Machine-learning estimates, not calculations

Q: What does ML-predicted r2SCAN+rVV10 give for Cu<sub>2</sub>O(111) (Pn-3m) on top of B<sub>6</sub>P(01-12) (R-3m)?
A: The work of separation per unit area is 2.87 J m⁻².